Surrogate-model predictions

{"formula": "GaN", "case": "titanium–fluorine complex (Ti_Ga–F_i)", "xc": "surrogate HSE06", "remark": "shallow levels aren't counted", "E(+1/+2) - E_VBM [eV]": 0.23}
{"formula": "ferroelectric orthorhombic HfO2", "case": "boron–vacancy complex (B_Hf–V_Hf)", "xc": "estimated HSE06", "binding energy of the complex (energy cost of separating the pair) for B_Hf^-1 + V_Hf^-2 -> (B_Hf–V_Hf)^-3 [eV]": 0.86}
{"formula": "fluorite CeO2", "case": "carbon–carbon complex (C_Ce–C_Ce)", "xc": "estimated HSE06", "binding energy of the complex (energy cost of separating the pair) for C_Ce^+2 + C_Ce^+2 -> (C_Ce–C_Ce)^+4 [eV]": 1.76}
{"formula": "β-Ga2O3", "sg": "No. 12", "case": "beryllium–cobalt complex (Be_Ga–Co_i)", "xc": "estimated HSE06", "binding energy of the complex (energy cost of separating the pair) for Be_Ga^0 + Co_i^+2 -> (Be_Ga–Co_i)^+2 [eV]": 1.05}